Estimates from a network trained on simulations for real and hypothetical materials (not calculations).

* Ba9Ce3Zr3Sn2S20 in P2_1, temperature: 300: ML-r2SCAN+rVV10 isotopically pure average lattice thermal conductivity at 300 K (r2SCAN, BTE) 0.80 W m⁻¹ K⁻¹
* a-IrC (atomic ratio Ir:C = 28:72, ρ = 1.947 g/cm³): ML-r2SCAN+rVV10 (remark: a learned potential made the glass) energy of formation from the elements 0.52 eV per atom